Machine-learning estimates, not calculations

- MgAu(111)/PbI2(0001) interface: ML-estimated r2SCAN+rVV10 (remark: this method failed a lab check: work of separation) work of separation W_sep 0.3 J/m2
- Li(111)/monoclinic MoO2(10-1) interface: ML-estimated r2SCAN+rVV10 work of separation W_sep 2.7 J/m2
- MgAl2Se4(0001)/Mg2Ge(111) interface: ML-estimated r2SCAN+rVV10 work of separation W_sep 0.3 J/m2
- P63/mmc Hf2S(10-12) on Fm-3m CoSi2(111): ML-estimated r2SCAN+rVV10 work of separation W_sep 3.6 J/m2